Values estimated by a neural network for known or invented materials

We ran ML-r²SCAN+rVV10 on amorphous C74B18N8 at 2.857 g/cm³ (remark: a learned potential made the glass) and found that its E-modulus is 521 GPa.
We ran ML-r²SCAN on CsF4 (space group P21/c) (300 K) and found that its phonon thermal conductivity of the isotopically pure crystal is 0.80 W m-1 K-1.
We ran ML-HSE on F on S's site in LaCuTeS (space group P21/c) (remark: further charges may be stable) and found that its trap level Et − Ev (+1/0) is 1.05 eV.
When BiAlOx glass (Bi:Al = 61:39) is calculated with ML-r²SCAN+rVV10 (remark: a learned potential made the glass), the ΔE_form is -2.04 eV/atom.